{"compound": "73.5SiO2–18.4BaO–8.1La2O3 glass (mol%)", "method": "ML-r²SCAN+rVV10", "remark": "a learned potential made the glass", "Young's modulus [GPa]": 62}
{"compound": "Pd5Ga", "space_group": "C2/m, #12", "system": "(11-1) surface plane", "method": "ML-r2SCAN", "work function [eV]": 4.79}